Within ML-r2SCAN+rVV10, amorphous 62.6Ta2O5–30.9TeO2–6.5GeO2 (mol%) (remark: a learned potential made the glass) is found to have a dens. of 6.97 g/cm^3.